Estimated by a model fitted to DFT

Calculations on interstitial Be next to interstitial Mn in monoclinic HfO2 (space group P21/c) with surrogate HSE06 (remark: shallow levels aren't counted) yield a transition level ε(2+/+) measured down from the CBM of 2.22 eV.
With ML-HSE06, we obtain for Y replacing Si complexed with a K interstitial in α-quartz SiO<sub>2</sub> (remark: shallow levels aren't counted) a transition level ε(+/0) measured down from the CBM of 6.44 eV.
With ML-HSE06, we obtain for Mn replacing Al complexed with a native N interstitial in w-AlN (remark: shallow levels aren't counted) a transition level ε(2−/4−) measured down from the CBM of 0.13 eV.